compound; symmetry; theory; result
Ca2LaF7; P3m1, No. 156; ML-r2SCAN; strongest infrared line's intensity 902 km/mol
Sc4Rb2O; P2_1/m, No. 11; ML-r2SCAN; interband ε2 (5 eV) 2.33